Does anyone have the ML-estimated ionisation potential of Rb3As2F9 handy?
It's 7.82 electronvolts.